Estimated by a model fitted to DFT

- ZnO (P63mc), Ni in interstitial configuration carrying total charge +1, wurtzite: ML-r2SCAN migration energy 0.46 eV
- α-Al2O3, Sn on the Al sublattice directly beside an extra Cl atom between lattice sites: surrogate HSE06 binding energy when E_F lies at the conduction band's bottom 0.44 eV
- YF3, Nb interstitial [+2], orthorhombic: ML-estimated r2SCAN kinetic barrier to long-range diffusion 1.71 eV
- monoclinic HfO2, O interstitial paired with Lu substituting for Hf at nearest-neighbour distance: ML-estimated HSE06 (remark: shallow levels aren't counted) thermodynamic 0/-1 level above the valence band 1.22 eV
- silicon, interstitially diffusing Pd carrying total charge +1: estimated HSE06 migration barrier 0.26 eV
- beta-SiC, S at a C site next to S on the C site: estimated HSE06 (remark: shallow levels aren't counted) +4/+3 level below the conduction band minimum 0.55 eV
- wurtzite AlN, Al vacancy paired with a N atom at an interstitial site: estimated HSE06 binding energy (positive if they attract) (v_Al(-2) + N_i(-1) → v_Al–N_i(-3)) 1.26 eV
- β-Si3N4 (P63/m), complex of Cd on the Si site and substitutional Fe on the Si sublattice: ML-estimated HSE06 (remark: shallow levels aren't counted) transition level for -3/-4 relative to the VBM 4.88 eV
- SiGe, ordered as zinc blende (the real alloy is random), Na at an interstitial site adjacent to a vacant Ge site: surrogate HSE06 defect-pair binding energy for v_Ge(-2) + Na_i(+1) → v_Ge–Na_i(-1) 1.49 eV
- GaAs (F-43m), Co on interstitial sites with charge 0, zinc-blende: ML-predicted HSE06 migration barrier 0.3 eV
- zinc-blende ZnS, Na_Zn substitution next to substitutional tin on the zinc sublattice: ML-predicted HSE06 stabilization energy of the pair in Na_Zn(-1) + Sn_Zn(0) → Na_Zn–Sn_Zn(-1) 0.17 eV
- diamond-cubic Ge (Fd-3m), complex of a Fe interstitial and a Mn interstitial: surrogate HSE06 binding energy of the complex formed via Fe_i(+1) + Mn_i(+1) → Fe_i–Mn_i(+2) 0.31 eV